Estimates, from a fitted model

For each compound: ML-estimated band-gap energy [eV]; ML-estimated static dielectric constant; ML-estimated highest phonon frequency [cm⁻¹]; ML-estimated Debye temperature [K]
Sr2Ca2Fe4P3N5 | 0.41 21.9 727 430
Rb2Hg2ZnCl8 | 3.9 8.8 365 130
CuC0.99O0.99N0.99I0.01 | 4.0 4.81 2343 210
CsCu1.25Ag3.75S3 | 1.3 13.2 316 170
CuPSnO3 | 2.5 11.0 938 290
BiCuNS0.4Se0.6 | 0.66 29.7 615 210
InAs4Se8 | 1.4 42.7 277 180
Fe0.97Co0.03Hg2SbF4 | 2.0 14.5 457 170
Pb5Se2I6 | 1.9 34.3 126 120
Cd0.99Ga0.01P0.01Se0.99 | 1.8 9.9 216 180
Al0.13Ga0.87Sb | 0.9 15.2 317 270
BiOBr0.88I0.12 | 2.2 43.0 489 160
CrGdHgS4 | 1.4 18.8 379 230
CoPSe | 0.43 22.5 420 510
P1.6Cr0.4O3 | 3.3 6.3 1198 370
Nd4Tl5Si4O16F | 3.8 19.6 939 300
RbCaPS4 | 3.8 8.7 581 240
Ga1.96Al0.04S3 | 3.0 9.5 433 310
GdCa2InTe5 | 1.4 16.2 213 180
Sc2ZnSe0.9S3.1 | 1.9 13.9 368 330
Nd3WBr2.1Cl0.9O6 | 3.4 17.0 775 300
monoclinic V2Ag3N11 (P21/c, #14) | 2.1 9.3 1669 260
BaCo1.5Fe0.5Se4 | 0.46 14.6 296 200
AsIO | 2.5 15.0 645 160